Estimates, from a fitted model

# ML-estimated Young's modulus E [GPa]; ML-estimated modulus of compression [GPa]
Si$_{0.2}$Sn$_{0.8}$Pt 146, 150
Ba$_3$DyOs$_2$O$_9$ 148, 140
HfTaCoC$_3$ 380, 270
YTm$_{0.02}$Er$_{0.98}$YbLuGe$_4$O$_{14}$ 168, 150
Ta$_{0.9}$Pt$_{0.1}$ (P4$_2$/mnm, #136) 236, 230
VSiMo 326, 220
Y2Nb 66, 60
Ta2AlN 282, 230
Tm0.98Ca4.02Ge4 86, 55
ZrTiO 235, 170
Sc$_{0.9}$Mg$_{0.1}$ 77, 55
In3Mg2 40.9, 44
Ti$_{0.5}$Nb$_{0.5}$C 502, 270
KAl$_3$H$_{12}$N$_2$ 27.1, 14
Co$_2$MnSn$_{0.12}$Sb$_{0.88}$ 184, 160
NaTiAsO$_4$ (Pnma, #62) 84, 57
Ti2ZrN 218, 150
Ti2V3B4N 477, 260
Tb$_3$BrO$_7$ 130, 120
Ta$_5$AlO$_6$ 300, 260
MgTe$_4$H$_2$Pb$_6$O$_{20}$ 89, 75
Sr$_{0.92}$Ni$_4$Sb$_{5.2}$Sn$_{6.8}$ 109, 80
Sr$_2$NiN$_2$ 95, 70
PrAgC (P-62m) 100, 90
SnAl2O4 105, 69
ZrW 158, 170
Si$_2$NiPr 176, 110
B$_6$N 489, 220
HfFe$_3$ 196, 160
Pt$_7$Ni$_6$ 224, 230
Cr2O 229, 190
Hf$_{0.08}$Ti$_{0.92}$ 119, 100